Machine-learning estimates, not calculations

ML-predicted r²SCAN+rVV10 run on film of NbIr(100) on SrNbO3(010) finished: ideal work of separation = 3.5 J/m²
ML-predicted r²SCAN+rVV10 run on film of hexagonal Co(10-11) on MgV2O6(001) (remark: this method failed a lab check: work of separation) finished: ideal work of separation = 1.53 J/m²
ML-predicted r²SCAN+rVV10 run on film of Mo3Si(110) on MnPd(001) finished: ideal work of separation = 4.46 J/m²
ML-predicted r²SCAN+rVV10 run on film of NbP(101) on NbSi2(0001) finished: ideal work of separation = 3.22 J/m²
ML-predicted r²SCAN+rVV10 run on film of Tc(0001) on FeNi3(111) finished: ideal work of separation = 4.85 J/m²
ML-predicted r²SCAN+rVV10 run on film of Mg(10-10) on BaI2(001) (remark: this method failed a lab check: work of separation) finished: ideal work of separation = 0.35 J/m²
ML-predicted r²SCAN+rVV10 run on film of TaNi3(010) on Re(0001) finished: ideal work of separation = 5.02 J/m²
ML-predicted r²SCAN+rVV10 run on Im-3m Ta(110) on Im-3m Cs(110) finished: ideal work of separation = 0.77 J/m²